Machine-learning estimates, not calculations

Crystal & Case & Functional & Migration barrier [eV] \\
\hline
3C-SiC & interstitially diffusing Ta, q = +2 & ML-predicted r2SCAN & 1.82 \\